Neural-network predictions for materials that may not exist (not calculations):

Within ML-r²SCAN with HSE06 band edges, Zr2Ni on ZnO(10-10) (remark: this method failed a lab check) is found to have a φ$_{Bn}$ of -0.3 eV.